Estimated by a model fitted to DFT

compound; space group; case; method; result
2H-WS2; P63/mmc; Be on W's site next to Mg on W's site; ML-predicted HSE06; E_b (energy cost of separating the pair) for Be(W)⁻¹ + Mg(W)⁻¹ -> (Be(W)-Mg(W))⁻² 0.71 eV
tetragonal zirconium dioxide; P4₂/nmc; He interstitial migration, charge state 0; ML-r2SCAN; migration barrier 1.23 eV